These calculated values have been blurred a little, so none is exact

- polar orthorhombic HfO2, Y on the Hf site beside Ta in place of one Hf atom: approximate HSE06 (remark: some electrons of Ta_Hf–Y_Hf(-4) may be the host's own; some electrons of Ta_Hf–Y_Hf(-5) may be the host's own; Ta_Hf–Y_Hf(-5) may not be converged) thermodynamic -4/-5 level above the valence band 6.01 eV